Formula	Symmetry	Method	Result
monoclinic BaHO<sub>2</sub>Y	P2<sub>1</sub>/c, No. 14	ML-HSE06	clamped-ion dielectric permittivity ε(∞) 3.8
rhombohedral CoO<sub>6</sub>Sc<sub>3</sub>	R-3, No. 148	ML-r²SCAN	ε<sub>elec</sub> from r2SCAN 5.0
tetragonal Ag<sub>4</sub>I<sub>2</sub>Te	I4/mmm, No. 139	ML-r²SCAN	ε<sub>elec</sub> from r2SCAN 6.9
trigonal H<sub>2</sub>Hg<sub>4</sub>O<sub>5</sub>	P-3m1, No. 164	ML-r²SCAN	clamped-ion dielectric permittivity ε(∞) 5.3
K3BS3	P-31m	ML-r²SCAN	clamped-ion dielectric permittivity ε(∞) 3.1
RbNa2PoI3Br6	P1	ML-r²SCAN and r²SCAN+rVV10	clamped-ion dielectric permittivity ε(∞) 4.4
AlGaGe₂Tc₂	C2, no. 5	ML-HSEsol	clamped-ion dielectric permittivity ε(∞) 21
BP	F-43m	ML-HSE06	clamped-ion dielectric permittivity ε(∞) 8